Machine-learning estimates, not calculations

Crystal & Theory & Remark & Work of separation [J/m²] \\
\hline
I$\bar{4}$2d MgGeAs$_2$(001) covered by F$\bar{4}$3m InAs(100) & surrogate r²SCAN+rVV10 & - & 2.86 \\
Ibam V$_6$Si$_5$(011) covered by Pm$\bar{3}$m VIr$_3$(110) & surrogate r²SCAN+rVV10 & - & 4.83 \\
P4$_2$/ncm AuI(001) covered by P$\bar{3}$m1 Sb$_2$Te(0001) & surrogate r²SCAN+rVV10 & this method failed a lab check: work of separation & 0.21 \\
I4$_1$md TaAs(001) covered by P6$_3$/mmc Zr$_2$InN(10$\bar{1}$0) & surrogate r²SCAN+rVV10 & - & 2.14 \\
Pm-3m AuZn(111) on Cmmm Nb5B6(010) & surrogate r²SCAN+rVV10 & - & 3.58 \\
V(110) on Hf-terminated HfB$_2$(0001) (aluminium diboride type) & surrogate r²SCAN+rVV10 & this method has passed no lab check, and failed one on pairs that react & 4.74 \\
Fm-3m Ag(111) on I41/amd Mo2N(100) & surrogate r²SCAN+rVV10 & - & 2.25 \\
I4$_1$/amd YSi$_2$(103) covered by P6$_3$/mcm Zr$_5$Al$_3$C(10$\bar{1}$1) & surrogate r²SCAN+rVV10 & - & 2.81 \\
Ni(001) on Al$_2$SiO$_5$(101) (andalusite type) & surrogate r²SCAN+rVV10 & this method failed a lab check: a work of adhesion's change between two substrates & 1.23 \\
F$\bar{4}$3m HfPdSn(100) covered by Pm$\bar{3}$m RbCaF$_3$(100) & surrogate r²SCAN+rVV10 & - & 0.94 \\
P4/nmm InBi(001) on C2/m Y2Si2O7(010) & surrogate r²SCAN+rVV10 & this method failed a lab check: work of separation & 0.51 \\
Ir(111) on Nb-terminated NbB$_2$(0001) (aluminium diboride type) & surrogate r²SCAN+rVV10 & this method has passed no lab check, and failed one on pairs that react & 6.34 \\
K(110) on Ti-ended Ti2AlC(0001) (211 MAX structure) & surrogate r²SCAN+rVV10 & this method has passed no lab check, and failed one on pairs that react & 0.92 \\
R$\bar{3}$m B$_{13}$C$_2$(01$\bar{1}$2) covered by Pnma Ir$_2$Si(010) & surrogate r²SCAN+rVV10 & - & 3.87 \\
Pbcn BiVO$_4$(010) covered by Pna2$_1$ CdP$_2$(100) & surrogate r²SCAN+rVV10 & - & 0.77 \\
P63/mmc Re(10-11) on P42/mnm RuO2(100) & surrogate r²SCAN+rVV10 & - & 4.05 \\